Rough figures, taken from calculations and perturbed at random

HfZrO4 in Pc, nearest-neighbor pair of Sc on the Hf site and Mg at a Hf site, an ordered alloy / approximate HSE06 (remark: the host may rearrange around Mg_Hf–Sc_Hf(0); the host may rearrange around Mg_Hf(0)) / binding energy for all-neutral constituents: 1.22 eV
o-HfO2 in Pca21, Al_Hf-H_i complex / approximate HSE06 / charge-conserving binding energy for Al_Hf(-1) + H_i(+1) → Al_Hf–H_i(0): 1.26 eV
wurtzite BeO, vacant O site beside substitutional B on the Be sublattice / approximate HSE06 (remark: B_Be–v_O can rearrange into a lower defect) / binding energy (positive if they attract) (B_Be(-1) + v_O(0) → B_Be–v_O(-1)): 0.91 eV
α-Al2O3 in R-3c, Hf_Al substitution beside Hf at an Al site / approximate HSE06 / pair binding energy at total charge +1: 1.51 eV
wurtzite AlN, Ga on Al's site next to S on N's site / approximate HSE06 / binding energy when E_F lies at mid-gap: 0.34 eV
diamond cubic Si in Fd-3m, one Te atom in place of a host Si atom directly beside the F_i defect / approximate HSE06 / Fermi-level-dependent binding energy at mid-gap: 0.96 eV
3C-SiC in F-43m, substitutional N on the C sublattice paired with a vacant C site / approximate HSE06 / binding energy (positive if they attract) (N_C(+1) + v_C(0) → N_C–v_C(+1)): 0.16 eV
ZnO, interstitial C atoms [+2], wurtzite / approximate HSE06 / migration barrier (within the (0 0 1) plane): 0.89 eV
beta-Ga2O3 in C2/m, S occupying one O site in the first coordination shell of a single Zn atom replacing Ga / approximate HSE06 (remark: S_O–Zn_Ga(+5) can rearrange into a lower defect; S_O–Zn_Ga(+5) has rearranged away from the named sites; S_O–Zn_Ga(+5) may not be converged; the host may rearrange around S_O–Zn_Ga(+5); S_O(+4) may not be converged; the host may rearrange around S_O(+4)) / binding energy of the pair in charge state +5: 3.53 eV
Ge, +1 state of interstitially diffusing Al, diamond-cubic / approximate r2SCAN / diffusion barrier (in all three dimensions): 1.19 eV
cubic diamond (C), nearest-neighbour configuration of Ge at a site normally held by C and a vacant C site / approximate HSE06 / transition level above valence band (+1/0): 0.77 eV
TiO2 in P42/mnm, Br migration by the interstitial mechanism, rutile, charge +1 / approximate r2SCAN / rate-limiting migration barrier (in all three dimensions): 1.06 eV
cubic In2O3, substitutional Sn on the In site in the first coordination shell of an interstitial O atom / approximate HSE06 / binding energy (attraction positive) for Sn_In(+1) + O_i(-2) → Sn_In–O_i(-1): 0.74 eV
Cu2O in Pn-3m, Cl at an O site paired with Cl at an O site / approximate HSE06 / E_C − ε(-1/-2): 0.25 eV
Y2O3, As(i)(-1), bixbyite / approximate r2SCAN / migration enthalpy (in all three dimensions): 1.33 eV
InGaZnO4 in P2/m, interstitial Mg, q = +2, ordered crystalline / approximate r2SCAN / migration barrier (along [0 1 0]): 1.06 eV
2H-MoS2 in P63/mmc, C occupying one S site next to O at a site normally held by S / approximate HSE06 (remark: C_S–O_S(0) has its parts in two layers; C_S–O_S(-1) has its parts in two layers) / location of ε(0/-1) above the valence band edge: 0.52 eV
zinc-blende InP, Be on In's site next to Be on In's site / approximate HSE06 (remark: the host may rearrange around Be_In–Be_In(0)) / binding energy evaluated at the valence band's top: 0.33 eV
fluorite CaF2, Y on the Ca site next to a H interstitial / approximate HSE06 (remark: Y_Ca–H_i(+2) is lower with its parts further apart) / transition level above valence band (+2/0): 5.96 eV
hexagonal GaN, substitutional Ca on the Ga site next to C on the N sublattice / approximate HSE06 (remark: C_N–Ca_Ga(+4) may not be converged) / +4/+2 charge-state transition energy above the VBM: 0.65 eV
TaC, Ni substituting Ta and migrating via a Ta vacancy, rock-salt / approximate r2SCAN / rate-limiting migration barrier (in all three dimensions): 4.44 eV
rutile SnO2 in P42/mnm, F occupying one O site immediately neighbouring substitutional Ga on the Sn site / approximate HSE06 / binding energy (positive if they attract) (F_O(+1) + Ga_Sn(0) → F_O–Ga_Sn(+1)): 0.81 eV
monoclinic ZrO2, Ta in interstitial configuration in the +2 charge state, unpaired electrons: 1 / approximate r2SCAN / migration barrier (along [1 0 1]): 2.63 eV
Al in Fm-3m, In_Al–V_Al pair, fcc / approximate r2SCAN / hopping barrier for long-range diffusion (in all three dimensions): 1.31 eV
hafnon, HfSiO4, nearest-neighbour pair of Si occupying one Hf site and an empty Hf lattice site / approximate HSE06 / pair binding energy (Si_Hf(0) + v_Hf(-2) → Si_Hf–v_Hf(-2)): 2.69 eV
ZnTe in F-43m, Te-site P with an adjacent Te vacancy carrying total charge -1, zinc-blende / approximate r2SCAN / long-range migration barrier (in all three dimensions): 2.75 eV